Surrogate-model predictions

* tetragonal CoGa3(111) on cubic LiGa(111): estimated r2SCAN+rVV10 work of separation (WoS) 1.53 J/m2
* monoclinic CuAl(11-2) on hexagonal LiPd(10-10): estimated r2SCAN+rVV10 work of separation (WoS) 3.22 J/m2
* orthorhombic ZrPtGe(101) on monoclinic CuAl(10-1): estimated r2SCAN+rVV10 work of separation (WoS) 3.22 J/m2
* Pt3Sn(111) bonded to CaF2(110): estimated r2SCAN+rVV10 (remark: this method failed a lab check: a work of adhesion's change between two substrates) interfacial cleavage energy 0.57 J/m2
* orthorhombic AgCd2GaS4(010) on monoclinic PrNbO4(22-1): estimated r2SCAN+rVV10 work of separation (WoS) 0.92 J/m2
* tetragonal Cu2HgSiTe4(001) on hexagonal MoTe2(0001): estimated r2SCAN+rVV10 work of separation (WoS) 0.33 J/m2
* hexagonal ZrB2(11-20) on tetragonal Sn(110): estimated r2SCAN+rVV10 work of separation (WoS) 2.28 J/m2
* hexagonal Hf(0001) on hexagonal TaB2(0001): estimated r2SCAN+rVV10 work of separation (WoS) 7.75 J/m2
* Ir(111) bonded to C-ended W2C(110): estimated r2SCAN+rVV10 (remark: this method has passed no lab check, and failed one on pairs that react) interfacial cleavage energy 3.84 J/m2
* cubic Ag(100) on orthorhombic Sc2Se3(001): estimated r2SCAN+rVV10 (remark: this method failed a lab check: work of separation) work of separation (WoS) 0.89 J/m2
* Y(0001) on ReB2(11−20) (rhenium diboride structure): estimated r2SCAN+rVV10 (remark: this method has passed no lab check, and failed one on pairs that react) interfacial cleavage energy 3.95 J/m2
* P4/mbm Nb3Si2(110) on Pm-3m HoRh(110): estimated r2SCAN+rVV10 work of separation (WoS) 3.65 J/m2
* TiN(001) bonded to TiC(110): estimated r2SCAN+rVV10 (remark: this method has passed no lab check, and failed one on pairs that react) interfacial cleavage energy 3.14 J/m2
* Bi(0001) on BaO-ended BaSnO3(001) (cubic perovskite structure): estimated r2SCAN+rVV10 (remark: this method failed a lab check: a work of adhesion's change between two substrates) interfacial cleavage energy 0.36 J/m2
* hexagonal NbGe2(0001) on cubic NaBr(100): estimated r2SCAN+rVV10 (remark: this method failed a lab check: work of separation) work of separation (WoS) 0.67 J/m2
* cubic TiTc(110) on tetragonal Nb3B2(100): estimated r2SCAN+rVV10 work of separation (WoS) 4.92 J/m2